- Re3Ni2GePtRh (space group P4mm): ML-r²SCAN second-order elastic constant C33 414 GPa
- NaSmP2S6 (space group P2_1): ML-r²SCAN second-order elastic constant C33 46 GPa
- Ti4InGeC2 (space group P-6m2): ML-r²SCAN second-order elastic constant C33 288 GPa
- ZrTaGa (space group P31m): ML-r²SCAN second-order elastic constant C33 263 GPa